According to ML-r2SCAN+rVV10 with HSE06 band edges, Cu(La) in monoclinic Bi3LaSe6 [P21/m] (in the growth regime where the defect forms most readily) (remark: further charges may be stable) has a formation energy with Fermi level in mid gap of 1.0 eV.

At the ML-r2SCAN+rVV10 with HSE06 band edges level, N(S) in monoclinic P2S6Zn2 [C2/m] (in the growth regime where the defect forms most readily) (remark: further charges may be stable) shows a formation energy with Fermi level in mid gap of 1.5 eV.

According to an ML model of the study of a defect (r2SCAN, against HSE06's band edges), Pd(i) in triclinic KO8S2Yb [P-1] (remark: further charges may be stable) has a defect's formation energy in mid-gap, under the growth that favours it of 2.4 eV.

According to ML-r2SCAN with HSE06 band edges, Vac(Mg) in chalcopyrite GeMgP2 (in the growth regime where the defect forms most readily) (remark: further charges may be stable) has a formation energy with Fermi level in mid gap of 2.2 eV.

According to an ML model of the study of a defect (r2SCAN+rVV10, against HSE06's band edges), H(i) in tetragonal PbSnTe2 [P4/mmm] (remark: further charges may be stable) has a defect's formation energy in mid-gap, under the growth that favours it of 1.6 eV.

At the ML-r2SCAN with HSE06 band edges level, Cl(O) in orthorhombic Ba2O4Si [Pnma] (in the growth regime where the defect forms most readily) (remark: further charges may be stable) shows a formation energy with Fermi level in mid gap of 1.8 eV.

According to ML-r2SCAN with HSE06 band edges, Li on Mg's site in Mg5SeS4 [I4/mmm] (in the growth that favours it most) (remark: further charges may be stable) has a formation energy with Fermi level in mid gap of -0.4 eV.

At the ML-r2SCAN+rVV10 with HSE06 band edges level, F on S's site in Be4Te3S [Pmn21] (in the growth that favours it most) (remark: further charges may be stable) shows a formation energy with Fermi level in mid gap of 2.2 eV.

At the ML-r2SCAN with HSE06 band edges level, Vac(Si) in y-O7Si2Y2 (in the growth regime where the defect forms most readily) (remark: further charges may be stable) shows a formation energy with Fermi level in mid gap of 4.7 eV.

At the ML-r2SCAN with HSE06 band edges level, Ho incorporated on the Ag sublattice in tetragonal silver aluminum selenide [I-42d, No. 122] (in the growth that favours it most) (remark: further charges may be stable) shows a formation energy with Fermi level in mid gap of 2.0 eV.

At the ML-r2SCAN with HSE06 band edges level, Sn(In) in trigonal Bi2In4S9 [P-3c1] (in the growth regime where the defect forms most readily) (remark: further charges may be stable) shows a formation energy with Fermi level in mid gap of -0.1 eV.

At the ML-r2SCAN with HSE06 band edges level, O on P's site in Na3GaP4 [P-43m] (in the growth that favours it most) (remark: further charges may be stable) shows a formation energy with Fermi level in mid gap of 2.2 eV.

At the ML-r2SCAN with HSE06 band edges level, Vac(O) in tetragonal La2O7W [I4/mcm] (in the growth regime where the defect forms most readily) (remark: further charges may be stable) shows a formation energy with Fermi level in mid gap of 0.2 eV.

According to ML-r2SCAN+rVV10 with HSE06 band edges, Sc(Y) in orthorhombic Se3Y2 [Fddd] (in the growth regime where the defect forms most readily) (remark: further charges may be stable) has a formation energy with Fermi level in mid gap of 0.1 eV.

At the ML model of the study of a defect (r2SCAN+rVV10, against HSE06's band edges) level, N(Se) in monoclinic SSeSi [P21/c] (remark: further charges may be stable) shows a defect's formation energy in mid-gap, under the growth that favours it of 1.9 eV.

At the ML-r2SCAN+rVV10 with HSE06 band edges level, Y on Ba's site in Ba2ZnSb2 [Ibam] (in the growth that favours it most) (remark: further charges may be stable) shows a formation energy with Fermi level in mid gap of 0.9 eV.